# Values estimated by a neural network

crystal, method, remark, n-type Schottky barrier height [eV]
monolayer GaSe on Bi(0001), ML-r²SCAN+rVV10 with HSE06 band edges, this method failed a lab check, 0.64
Co (10-10)/GaSe monolayer, ML-r²SCAN+rVV10 with HSE06 band edges, this method failed a lab check, 0.76
monolayer PdSe2 on ZrSiTe, ML-r²SCAN+rVV10 with HSE06 band edges, this method failed a lab check, 1.24
Ni (100)/SnS2 monolayer, ML-r²SCAN+rVV10 with HSE06 band edges, this method failed a lab check, 0.65
Rh (111)/ZrS2 monolayer, ML-r²SCAN+rVV10 with HSE06 band edges, this method failed a lab check, 0.64
monolayer GaSe on Ca2N, ML-r²SCAN+rVV10 with HSE06 band edges, this method failed a lab check, 0.59
Cu (110)/WSi2N4 monolayer, ML-r²SCAN+rVV10 with HSE06 band edges, this method failed a lab check, 0.46
Ir (110)/Bi2Te3 monolayer, ML-r²SCAN+rVV10 with HSE06 band edges, this method failed a lab check, -0.52
HfSiS/ZrS2 monolayer, ML-r²SCAN+rVV10 with HSE06 band edges, this method failed a lab check, 0.26
TiN (100)/Bi2Te3 monolayer, ML-r²SCAN+rVV10 with HSE06 band edges, this method failed a lab check, -0.89
ZrSiSe/SnS2 monolayer, ML-r²SCAN+rVV10 with HSE06 band edges, this method failed a lab check, 0.28
monolayer α-In2Se3 (tetrahedral In down) on ZrN(100), ML-r²SCAN+rVV10 with HSE06 band edges, this method failed a lab check, -0.02
HfN (100)/WSi2N4 monolayer, ML-r²SCAN+rVV10 with HSE06 band edges, this method failed a lab check, -0.02
TiC (100)/ZrSe2 monolayer, ML-r²SCAN+rVV10 with HSE06 band edges, this method failed a lab check, 0.25
monolayer phosphorene on RuAl(110), ML-r²SCAN+rVV10 with HSE06 band edges, this method failed a lab check, 0.43
Ir (111)/α-In2Se3 monolayer (octahedral In down), ML-r²SCAN+rVV10 with HSE06 band edges, this method failed a lab check, -0.28
graphite/GeSe monolayer, ML-r²SCAN+rVV10 with HSE06 band edges, this method failed a lab check, 1.40
PtTe/SnSe monolayer, ML-r²SCAN+rVV10 with HSE06 band edges, this method failed a lab check, 1.23
Sb (01-12)/PdSe2 monolayer, ML-r²SCAN+rVV10 with HSE06 band edges, this method failed a lab check, 0.74
Bi (01-12)/Bi2Se3 monolayer, ML-r²SCAN+rVV10 with HSE06 band edges, this method failed a lab check, -0.75
Tl (0001)/InSe monolayer, ML-r²SCAN+rVV10 with HSE06 band edges, this method failed a lab check, 0.04
monolayer phosphorene on Mo(110), ML-r²SCAN+rVV10 with HSE06 band edges, this method failed a lab check, 0.61
TaS2/MoTe2 monolayer, ML-r²SCAN+rVV10 with HSE06 band edges, this method failed a lab check, 1.43
monolayer α-In2Se3 (octahedral In down) on Pd(100), ML-r²SCAN+rVV10 with HSE06 band edges, this method failed a lab check, -0.15